Predictions of a model fitted to DFT for materials that may not exist:

formula & symmetry & theory & electrical resistivity at 300 K [micro-ohm cm] \\
\hline
Li4Sc3U3Co3Ge5 & Imm2 & ML-DFT (r2SCAN) & 123 \\
UHO & F-43m & ML-PBEsol + SOC & 49 \\